A fitted model's guesses for known or invented materials (not simulated directly).

ML-r2SCAN run on Ba7SrTi8O24 (#107) finished: bulk modulus B = 126 GPa
ML-r2SCAN run on Gd6Ga3AsP2O21 (P21) finished: bulk modulus B = 145 GPa
ML-r2SCAN+rVV10 run on Cs3BiTe3 (#198) finished: bulk modulus B = 11.0 GPa
ML-r2SCAN+U run on MgCrGa2O7 (#5) finished: bulk modulus B = 116 GPa
ML-r2SCAN+U run on Nd4Ti3O12 (#148) finished: bulk modulus B = 177 GPa
ML-r2SCAN run on MgHfSb2O8 (#65) finished: bulk modulus B = 189 GPa
ML-r2SCAN run on MgHg2Cd2Te5 (#5) finished: bulk modulus B = 39.4 GPa
ML-r2SCAN+rVV10 run on Rb2TlInGa4F16 (#156) finished: bulk modulus B = 50.5 GPa